# Approximate values from a learned model for materials that may not exist (not calculations)

Rh$_4$CuGa$_3$ (R-3m) / ML-r2SCAN / Poisson ratio 0.319